{"compound": "yttrium cobalt boride Y2CoB6", "space_group": "#55", "method": "ML-r2SCAN", "bare plasma frequency ω_pl [eV]": 2.12}
{"compound": "barium neodymium hafnium nitride Ba2NdHf22N26", "space_group": "#65", "method": "ML-r²SCAN+rVV10", "bare plasma frequency ω_pl [eV]": 4.21}